{"formula": "BaMg₃(CO₃)₄", "sg": "No. 155", "case": "O vacancy (V_O)", "xc": "ML-DFT-HSE06", "remark": "further charges may be stable", "charge-state transition level (0/−1) under the CBM [eV]": 1.2}
{"formula": "LaAuIn₂Ge", "sg": "No. 99", "xc": "ML-DFT-r2SCAN", "elastic stiffness C33 [GPa]": 109}
{"formula": "Ga₈O₅(BO₄)(BO₃)₃", "sg": "No. 8", "xc": "ML-r2SCAN+rVV10", "universal anisotropy factor AU": 0.8}
{"formula": "PdRuMoAl", "sg": "No. 99", "xc": "ML-DFT-r2SCAN", "DOS(EF) (with SOC) [per eV per atom]": 0.43}
{"formula": "CsPd₂Te₃", "sg": "No. 166", "xc": "ML-DFT-r2SCAN", "Pugh's ductility index (B/G)": 2.1}
{"formula": "CaTa₆Co₅SbMo₂", "sg": "No. 164", "xc": "ML-DFT-r2SCAN", "elastic stiffness C13 [GPa]": 75}
{"formula": "Co₃Mn", "sg": "No. 225", "xc": "ML-DFT-r2SCAN", "average volume per atom [Å^3/atom]": 11}
{"formula": "Ca₃LaSc₅NbZn₈", "sg": "No. 156", "xc": "ML-DFT-r2SCAN", "interband part of Im ε(ω) at a photon energy of 2 eV": 17}